Estimates, from a fitted model

# ML-estimated band gap [electronvolts]; ML-estimated formation enthalpy [eV/atom]; ML-estimated highest zone-centre phonon frequency [THz]
Ga₂Pr₀.₀₄Ru₀.₉₆, 0.35 -0.43 8.71
In₀.₀₁Al₀.₉₉Sb, 1.7 -0.25 9.90
CdTeI, 2.0 -0.45 5.46
InSn₂SbTe₅, 0.42 -0.28 4.50
Cl₂Se₄, 2.1 -0.21 9.42
As₀.₈₅P₀.₁₅, 0.37 0.01 10.6
Ag6CsS7SbZr, 1.8 -0.60 11.5
AlAs0.955N0.045, 2.0 -0.59 13.3
NdDy₃S₆, 2.3 -2.36 10.2
La2.94Y0.06InGe0.5S7, 2.5 -1.85 12.0
CdClBr, 5.0 -1.23 6.66
Nd₈Sb₂Se₁₅, 1.3 -1.77 6.22
YGa3O6, 4.8 -2.69 23.0
Te₀.₈₁Se₀.₁₉, 0.54 -0.04 5.10
BaBr1.8Cs0.2, 5.4 -2.51 3.93
PbVO(PO₄) (P1̄), 2.0 -2.32 34.7